Output of a DFT surrogate for materials that may not exist (not simulated directly).

When a-HfO2 with a largely disordered Sr3Nb metal gate is calculated with ML-DFT (r2SCAN) (remark: a learned potential made the glass), the unrelaxed work of separation is 3.1 J/m².
We ran ML-DFT (r2SCAN) on a (110) slab of Pd4FeW [P4/mmm] and found that its surface energy is 1.9 J/m2.
When Nb0.62Ga0.23Al0.15O2.12 glass is calculated with ML-DFT (r2SCAN) (remark: a learned potential made the glass), the static dielectric constant is 16.
When anticotunnite Cs2S(101) on orthorhombic PbBr2(001) is calculated with ML-r2SCAN+rVV10 with HSE06 band edges, the valence offset (film less substrate) is 1.7 eV.
We ran ML-HSE06, on the structure from r2SCAN on Gd2Cr4S15 [Immm] and found that its electronic permittivity is 7.8.
When tetragonal NiF2(110) on cubic K2Se(110) is calculated with ML-r2SCAN+rVV10 with HSE06 band edges, the valence offset (film less substrate) is -2.3 eV.
When Cr3Sb3TeS2 [P-6m2] is calculated with ML-DFT (PBEsol), the estimated band gap is 0.0 eV.
When a Ni(001)/Mo-terminated SrMoO3(001) stack is calculated with ML-r2SCAN+rVV10 (remark: this method failed a lab check), the work of separation is 2.6 J/m².
We ran ML-DFT (r2SCAN) on AgPt4KB2 [I-42m] and found that its bulk modulus is 125 GPa.
When Cr on the vanadium site in monoclinic VLaO4 is calculated with ML-hybrid DFT (HSE06) (remark: further charges may be stable), the transition level above valence band (0/-1) is 3.2 eV.
When Ga at infinite dilution in Ir [Fm-3m] is calculated with ML-DFT (r2SCAN), the heat of solution from its element is -0.5 eV.
When Fm-3m YSe(100) on P21/m HfSe3(001) is calculated with ML-r2SCAN+rVV10 with HSE06 band edges (remark: this method failed a lab check), the electron barrier is 0.2 eV.
We ran ML-hybrid DFT (HSE06) on Rh2MoTa4Ba3O18 [I4/mmm] and found that its formation energy is -2.6 eV/atom.
When LuYO3 [Pnma] is calculated with ML-HSEsol, the electronic permittivity is 3.9.
We ran ML-r2SCAN+rVV10 on In2LiBr3 [Pnma] and found that its estimated band gap is 2.1 eV.
We ran ML-r2SCAN+rVV10 with HSE06 band edges on a CuPd(110)/YAlO3(001) stack and found that its electron barrier is 3.9 eV.